Machine-learning estimates, not calculations

rutile TiO2 (#136), arsenic-for-titanium substitution complexed with an interstitial hydrogen atom by estimated HSE06 -> Eb (As(Ti)′ + H(i)^• → (As(Ti)-H(i))^×, positive means attraction) 0.28 eV
α-quartz SiO2 (#154), sulfur-for-oxygen substitution complexed with a selenium-for-oxygen substitution by ML-estimated HSE06 -> Eb (neutral defects, positive means attraction) 0.14 eV
ZnGaInO4 (#10), scandium-for-gallium substitution complexed with a strontium-for-indium substitution, an ordered alloy by estimated HSE06 (remark: shallow levels aren't counted) -> charge-state transition level (+/0) referenced to the VBM 0.25 eV
ZrO2 (#137), interstitial germanium diffusion, tetragonal, neutral charge state by ML-estimated HSE06 -> migration barrier 1.25 eV
hexagonal La2O3, carbon-for-oxygen substitution complexed with a hafnium-for-lanthanum substitution by ML-estimated HSE06 (remark: shallow levels aren't counted) -> charge-state transition level (5+/3+) referenced to the VBM 2.77 eV
m-HfO2, tungsten-for-hafnium substitution complexed with an interstitial nickel atom by ML-HSE06 -> Eb (W(Hf)^•• + Ni(i)^• → (W(Hf)-Ni(i))^•••, positive means attraction) -0.25 eV
GaAs, scandium-for-gallium substitution complexed with an interstitial lithium atom by ML-estimated HSE06 -> Eb (Sc(Ga)^× + Li(i)^• → (Sc(Ga)-Li(i))^•, positive means attraction) 0.07 eV
ZnO, beryllium-for-zinc substitution complexed with a vacancy on the zinc sublattice by ML-HSE06 -> Eb (Be(Zn)^× + V(Zn)^• → (Be(Zn)-V(Zn))^•, positive means attraction) 0.5 eV
β-Ga2O3, interstitial cobalt atom complexed with an interstitial sodium atom by ML-predicted HSE06 -> Eb (EF at midgap, positive means attraction) -0.66 eV
Si, diffusion of the Mg(Si)-V(Si) complex, neutral charge state by estimated HSE06 -> migration barrier 1.91 eV
wurtzite AlN (P63mc), interstitial Co next to interstitial H by surrogate HSE06 (remark: shallow levels aren't counted) -> charge-state transition level (0/−) referenced to the VBM 5.21 eV
alpha-Al2O3 (R-3c), C on Al's site next to interstitial N by ML-predicted HSE06 (remark: shallow levels aren't counted) -> charge-state transition level (2−/3−) referenced to the VBM 6.93 eV